Task: estimate the ML-r2SCAN with HSE06's shift result for amorphous indium-aluminum-selenium (8 at.% In, 8 at.% Al and 84 at.% Se) (remark: a learned potential made the glass; this method failed a lab check).
Answer: estimated optical band gap Eg from the Tauc plot 1.4 eV

Q: What does ML-r2SCAN with HSE06's shift give for amorphous Hf64Zr30La6 oxide (remark: a learned potential made the glass; this method failed a lab check)?
A: The estimated optical band gap Eg from the Tauc plot is 5.3 eV.

Q: What does ML-r2SCAN with HSE06's shift give for a-Pb-Te-Zn-La-O (cation ratio Pb:Te:Zn:La = 42:31:21:6) (remark: a learned potential made the glass; this method failed a lab check)?
A: The estimated optical band gap Eg from the Tauc plot is 3.2 eV.

Q: What does ML-r2SCAN with HSE06's shift give for amorphous tantalum-germanium-arsenic-antimony (18 at.% Ta, 18 at.% Ge, 37 at.% As and 27 at.% Sb) (remark: a learned potential made the glass; this method failed a lab check)?
A: The estimated optical band gap Eg from the Tauc plot is 1.0 eV.